Estimates from a network trained on simulations for materials that may not exist (not calculations)

ML-DFT-r2SCAN predicts that La14In3Cu4Si8Ag (P-4, tetragonal) has a reflectivity for light of wavelength 550 nm of 50.8 %.

ML-DFT-r2SCAN gives MgOs4Zn2In (P4/mmm, tetragonal) a reflectivity for light of wavelength 550 nm of 54.1 %.

ML-DFT-r2SCAN gives Ca2Pt (P-62m, hexagonal) a reflectivity for light of wavelength 550 nm of 57.8 %.

ML-DFT-r2SCAN gives TiNb2Bi2 (P4/mbm, tetragonal) a reflectivity for light of wavelength 550 nm of 50.5 %.

ML-DFT-r2SCAN gives Sc3VPd2 (Cmmm, orthorhombic) a reflectivity for light of wavelength 550 nm of 49.6 %.

ML-DFT-r2SCAN gives Y8Al10Ir14Pt (P63/mmc, hexagonal) a reflectivity for light of wavelength 550 nm of 54.0 %.

ML-DFT-r2SCAN gives Sc5Rh6In (Immm, orthorhombic) a reflectivity for light of wavelength 550 nm of 43.6 %.

ML-DFT-r2SCAN gives La2MgNiIn6 (P-3m1) a reflectivity for light of wavelength 550 nm of 58.3 %.

ML-DFT-r2SCAN predicts that SmRh2Mg (Pnma, orthorhombic) has a reflectivity for light of wavelength 550 nm of 56.2 %.

ML-DFT-r2SCAN predicts that Ca5Ir2Sb (I4/mcm, tetragonal) has a reflectivity for light of wavelength 550 nm of 40.2 %.

ML-DFT-r2SCAN predicts that Zr3Sc3Zn2Pt6 (C2, monoclinic) has a reflectivity for light of wavelength 550 nm of 49.1 %.

ML-DFT-r2SCAN gives Cu3GeTe4 (I-42m, tetragonal) a reflectivity for light of wavelength 550 nm of 28.5 %.

ML-DFT-r2SCAN gives YAlAg (P213, cubic) a reflectivity for light of wavelength 550 nm of 55.2 %.

ML-DFT-r2SCAN predicts that Y2Co3Re3IrRh (P4/mmm, tetragonal) has a reflectivity for light of wavelength 550 nm of 58.1 %.

ML-DFT-r2SCAN gives Fe2Au2Ag3 (Cmmm) a reflectivity for light of wavelength 550 nm of 65.3 %.

ML-DFT-r2SCAN predicts that LaAuZnAl2 (I-4m2, tetragonal) has a reflectivity for light of wavelength 550 nm of 54.5 %.